According to ML-hybrid DFT (HSE06), a (010) slab of orthorhombic ScLa3Te6 (Cmc21, no. 36) (from the bulk band edges) has a valence band maximum below the vacuum level of 5.7 eV.

According to ML-hybrid DFT (HSE06), a (20-23) slab of hexagonal ZrCo3O5 (P63mc, no. 186) (from the bulk band edges) has a valence band maximum below the vacuum level of 5.7 eV.

At the ML-r2SCAN+rVV10 level, the (201) surface of AgAsSe (P21) (from the bulk band edges) shows a valence band maximum below the vacuum level of 5.1 eV.

According to ML-r2SCAN+U, the (100) surface of Na2UO2(BO3) (Cmcm) (from the bulk band edges) has a valence band maximum below the vacuum level of 3.4 eV.

At the ML-DFT (r2SCAN) level, a (010) slab of orthorhombic NiS2 (Pnnm, no. 58) (from the bulk band edges) shows a valence band maximum below the vacuum level of 5.3 eV.

At the ML-DFT (r2SCAN) level, a (110) slab of tetragonal AlAgGeS4 (I-4, no. 82) (from the bulk band edges) shows a valence band maximum below the vacuum level of 6.8 eV.

At the ML-hybrid DFT (HSE06) level, the (01-3) surface of Zn3PtO5 (P-1) (from the bulk band edges) shows a valence band maximum below the vacuum level of 6.7 eV.

At the ML-hybrid DFT (HSE06) level, the (001) surface of Ba2MnTeO6 (I4/m) (from the bulk band edges) shows a valence band maximum below the vacuum level of 3.3 eV.

At the ML-hybrid DFT (HSE06) level, the (1-32) surface of AlPSeS3 (P1) (from the bulk band edges) shows a valence band maximum below the vacuum level of 7.1 eV.

According to ML-DFT (r2SCAN), the (100) surface of Ca3Zn5In2O11 (F-43m) (from the bulk band edges) has a valence band maximum below the vacuum level of 5.0 eV.

According to ML-hybrid DFT (HSE06), a (33-1) slab of monoclinic Al2SiO5 (Cc, no. 9) (from the bulk band edges) has a valence band maximum below the vacuum level of 9.2 eV.

According to ML-hybrid DFT (HSE06), a (001) slab of triclinic C28H24CoN6O8 (P-1, no. 2) (from the bulk band edges) has a valence band maximum below the vacuum level of 5.8 eV.